Estimates, from a fitted model

For each compound: ML-estimated Vickers hardness H_V [GPa]; ML-estimated melting point [K]; ML-estimated bulk modulus [GPa]
Hf₂Mo: 3.31 2137 130
ordered Dy₃Mg₀.₅Zn₃.₅MnGe₂ (P4/mbm): 4.84 1443 80
Mn5O4 (P21/c): 5.9 1778 120
HfZrMo0.4W0.6C3: 21.7 3109 260
TaNbVIrW: 8.5 2392 260
CrO: 8.6 2310 150
Ca₃ZnNb₂O₉: 8.3 1928 150
Ho₂Nd₄Sn₆O₂₁: 11.6 2128 190
MnAsSe: 2.77 1181 40
SrSmCuSe3: 2.21 1467 51
ScRh₃B₀.₄C₀.₆: 7.5 1851 220
TaTiNbW: 4.10 2325 190
Co₃Ge: 5.2 1351 190
Sm₂Pt₂O₇: 11.8 2006 210
IrPt₂: 1.19 2134 310
NaSc(SO₄)₂: 4.19 1133 41
Rb₅AlGe₂: 0.98 806 14
Ag₁₃C₉: 2.91 952 78
Ca₇P₆: 3.94 1751 56
ScRh₃B₀.₈₄C₀.₁₆: 9.5 1863 210
CaCo₂: 3.54 1331 90
Mg2Si11: 7.4 1159 80
CaCu2Zr4: 4.05 1131 78
Al₂V: 4.45 1702 120